Estimates, from a fitted model

For each compound: ML-estimated T_m [K]; ML-estimated total thermal conductivity [W/(m K)]; ML-estimated atomic volume [Å³]
Tm<sub>26</sub>Al<sub>8</sub>Mn<sub>9</sub> | 1274, 1.5, 24
Y3Cu (P4/mmm) | 1090, 1.3, 28
CeIn<sub>13</sub> | 625, 19, 26
Co<sub>2.81</sub>Fe<sub>0.19</sub>O<sub>4</sub> | 1717, 10, 9.5
LaFe<sub>2</sub> | 1260, 8, 18.4
TeO | 919, 4.3, 18.9
Eu<sub>3</sub>Sn<sub>2</sub>SbI<sub>7</sub>Cl<sub>9</sub> | 633, 0.45, 35
Li<sub>0.45</sub>Ag<sub>0.55</sub>GaSe<sub>2</sub> | 1104, 1.1, 24